# Machine-learning estimates for possibly hypothetical materials (not calculations)

PtSi–BAs(001) interface by ML-r2SCAN -> interface energy per unit area 0.74 J m-2
Ru2Si–ZnO(10-10) interface by ML-r2SCAN -> interface energy per unit area 1.43 J m-2